Machine-learning estimates, not calculations

* bixbyite In₂O₃ (Ia3̄), Li-Zr pair (Li_In–Zr_In): estimated HSE06 (remark: shallow levels aren't counted) transition level below conduction band (0/-1) 1.73 eV
* m-ZrO₂, Al-Cu pair (Al_Zr–Cu_Zr): estimated HSE06 (remark: shallow levels aren't counted) transition level below conduction band (+1/0) 4.7 eV
* wurtzite GaN (P63mc), Re on Ga's site next to a vacancy of N: estimated HSE06 (remark: shallow levels aren't counted) transition level below conduction band (+1/0) 1.04 eV
* alpha-Al₂O₃ (R3̄c), In-W pair (In_Al–W_Al): ML-predicted HSE06 (remark: shallow levels aren't counted) transition level below conduction band (+1/0) 2.94 eV
* monoclinic Ga₂O₃, Sn-Mn pair (Sn_Ga–Mnᵢ): ML-predicted HSE06 (remark: shallow levels aren't counted) transition level below conduction band (+3/+2) 2 eV
* rhombohedral perovskite LaAlO₃, Re-Se pair (Re_Al–Se_O): surrogate HSE06 (remark: shallow levels aren't counted) transition level below conduction band (+3/+2) 3.03 eV
* anatase TiO2 (I41/amd), Si on Ti's site next to interstitial O: ML-estimated HSE06 (remark: shallow levels aren't counted) transition level below conduction band (+1/0) 2.34 eV
* cubic Sc2O3 (Ia-3), F on O's site next to Ti on Sc's site: estimated HSE06 (remark: shallow levels aren't counted) transition level below conduction band (+1/0) 1.21 eV
* fluorite CaF₂, Mo-H pair (Mo_Ca–Hᵢ): surrogate HSE06 (remark: shallow levels aren't counted) transition level below conduction band (-1/-2) 0.5 eV